CuZn(110) on Sr-ended SrMoO3(001) (cubic perovskite structure) was studied in ML-r2SCAN+rVV10 (remark: this method failed a lab check), where its work of separation equals 1.20 J/m². the La(111)–NaTaO$_{3}$(001) (orthorhombic perovskite type) interface was studied in ML-r2SCAN+rVV10 (remark: this method failed a lab check), where its work of separation equals 1.80 J/m². Within ML-r2SCAN+rVV10, Cu3Au(111) on B-ended VB2(0001) (aluminium diboride structure) (remark: this method failed a lab check) is found to have a work of separation of 3.11 J/m². the Sn(100)–LaGaO$_{3}$(010) (orthorhombic perovskite type) interface was studied in ML-r2SCAN+rVV10 (remark: this method failed a lab check), where its work of separation equals 1.43 J/m². the Cd(0001)–LiCl(001) (rock salt type) interface was studied in ML-r2SCAN+rVV10 (remark: this method failed a lab check), where its work of separation equals 0.26 J/m². Within ML-r2SCAN+rVV10, the CoAl(110)–Si-terminated Mo$_{3}$Si(110) (A15 type) interface (remark: this method failed a lab check) is found to have a work of separation of 3.61 J/m². Within ML-r2SCAN+rVV10, the Y(0001)–TaN(10$\bar{1}$0) (tungsten carbide structure) interface (remark: this method failed a lab check) is found to have a work of separation of 3.21 J/m². Ni(111) on WB(110) (α-MoB structure) was studied in ML-r2SCAN+rVV10 (remark: this method failed a lab check), where its work of separation equals 4.30 J/m². Within ML-r2SCAN+rVV10, the Pb(001)–Mg$_{2}$SiO$_{4}$(100) (olivine type) interface (remark: this method failed a lab check) is found to have a work of separation of 0.50 J/m². Within ML-r2SCAN+rVV10, Al3Sc(111) on NaTaO3(001) (orthorhombic perovskite structure) (remark: this method failed a lab check) is found to have a work of separation of 1.22 J/m². the Nb(110)–ReO$_{3}$(110) (rhenium trioxide type) interface was studied in ML-r2SCAN+rVV10 (remark: this method failed a lab check), where its work of separation equals 3.99 J/m². Within ML-r2SCAN+rVV10, the Ni(111)–BaWO$_{4}$(001) (scheelite type) interface (remark: this method failed a lab check) is found to have a work of separation of 0.79 J/m². Ir(001) on Ti-ended TiB2(0001) (aluminium diboride structure) was studied in ML-r2SCAN+rVV10 (remark: this method failed a lab check), where its work of separation equals 6.59 J/m². the Pb(111)–Y-terminated YB$_{2}$(0001) (aluminium diboride type) interface was studied in ML-r2SCAN+rVV10 (remark: this method failed a lab check), where its work of separation equals 1.91 J/m². Within ML-r2SCAN+rVV10, the Cu$_{3}$Au(111)–PdSi(011) (MnP type) interface (remark: this method failed a lab check) is found to have a work of separation of 2.64 J/m². Within ML-r2SCAN+rVV10, the Rh(001)–Mo-terminated Mo$_{3}$Si(001) (A15 type) interface (remark: this method failed a lab check) is found to have a work of separation of 5.07 J/m². Within ML-r2SCAN+rVV10, the Fe(110)–Mg-terminated MgB$_{2}$(0001) (aluminium diboride type) interface (remark: this method failed a lab check) is found to have a work of separation of 3.18 J/m². Within ML-r2SCAN+rVV10, the Ir(111)–NiSi$_{2}$(110) (fluorite type) interface (remark: this method failed a lab check) is found to have a work of separation of 4.36 J/m². Within ML-r2SCAN+rVV10, the Co(0001)–Ti$_{2}$N(110) (anti-rutile type) interface (remark: this method failed a lab check) is found to have a work of separation of 3.60 J/m². Within ML-r2SCAN+rVV10, the Co(0001)–Mo$_{2}$C(111) (ζ-Fe2N type) interface (remark: this method failed a lab check) is found to have a work of separation of 3.70 J/m². Au(111) on Sn-ended Ti2SnC(0001) (211 MAX structure) was studied in ML-r2SCAN+rVV10 (remark: this method failed a lab check), where its work of separation equals 1.92 J/m². Within ML-r2SCAN+rVV10, the NiAl(110)–LaInO$_{3}$(001) (orthorhombic perovskite type) interface (remark: this method failed a lab check) is found to have a work of separation of 1.85 J/m². Tl(0001) on ZrN(110) (rock salt structure) was studied in ML-r2SCAN+rVV10 (remark: this method failed a lab check), where its work of separation equals 1.67 J/m². Within ML-r2SCAN+rVV10, TiAl(101) on WO3(−101) (monoclinic tungsten trioxide structure) (remark: this method failed a lab check) is found to have a work of separation of 2.03 J/m². the Rh(001)–ZrO$_{2}$(110) (polar orthorhombic hafnia structure) interface was studied in ML-r2SCAN+rVV10 (remark: this method failed a lab check), where its work of separation equals 1.96 J/m². the Pt$_{3}$Sn(111)–AlPO$_{4}$(10$\bar{1}$2) (berlinite type) interface was studied in ML-r2SCAN+rVV10 (remark: this method failed a lab check), where its work of separation equals 0.56 J/m². Within ML-r2SCAN+rVV10, Be(0001) on Mo5Si3(101) (W5Si3 structure) (remark: this method failed a lab check) is found to have a work of separation of 3.51 J/m². Within ML-r2SCAN+rVV10, Cr(110) on Ni2Si(210) (Co2Si structure) (remark: this method failed a lab check) is found to have a work of separation of 4.24 J/m². the Re(0001)–Al-terminated LiAlO$_{2}$(101) (γ-LiAlO2 type) interface was studied in ML-r2SCAN+rVV10 (remark: this method failed a lab check), where its work of separation equals 1.73 J/m². Within ML-r2SCAN+rVV10, Ga(010) on W2B(101) (CuAl2 structure) (remark: this method failed a lab check) is found to have a work of separation of 3.54 J/m². Within ML-r2SCAN+rVV10, the Os(0001)–SrMoO$_{4}$(112) (scheelite type) interface (remark: this method failed a lab check) is found to have a work of separation of 0.94 J/m². Within ML-r2SCAN+rVV10, the Ni(001)–C-terminated MoC(0001) (tungsten carbide type) interface (remark: this method failed a lab check) is found to have a work of separation of 6.29 J/m².